formula & space group & theory & estimated band gap [eV] \\
\hline
P$_2$Cl$_4$·Cl$_2$O & P3$_1$21, #152 & ML-HSE06 & 4.99 \\